Task: estimate the ML-r2SCAN+U result for CaMoO4 (Cmmm).
Answer: B 124 GPa

Q: What does ML-r2SCAN meta-GGA give for Ca2MnSi2 (C2/m)?
A: The B is 58 GPa.

Task: estimate the ML-r2SCAN meta-GGA result for Se₄SiY₅ (#122).
Answer: B 76 GPa

Task: estimate the ML-r2SCAN meta-GGA result for Au₃Ca₂NiSc₄ (#115).
Answer: B 74 GPa

Q: What does ML-r2SCAN meta-GGA give for BaGaY (#129)?
A: The B is 30 GPa.

Task: estimate the ML-r2SCAN meta-GGA result for AgCu₂InSe₄ (#166).
Answer: B 71 GPa

Q: What does ML-r2SCAN meta-GGA give for HfO₄Pb (#76)?
A: The B is 169 GPa.

Q: What does ML-r2SCAN meta-GGA give for BaGa₂Ge₂O₈ (#15)?
A: The B is 67 GPa.